Within ML-r²SCAN, Zr4GaC2Si [P-6m2] is found to have a mean interband ε2 from 800 to 2500 nm of 27.6.
Within ML-r²SCAN, BaCdAsF [Pc] (at 300 K) is found to have a frequency below which heat is carried (90%) of 97 cm-1.